Ca6MoO8(110) surface (space group I4/mmm), from the bulk band edges
functional: ML-r2SCAN+U
VBM depth below vacuum: 2.89 eV

SrHo2PtO5(110) surface (space group P4/mbm), from the bulk band edges
functional: ML-HSE06
remark: 4f levels left out
VBM depth below vacuum: 3.61 eV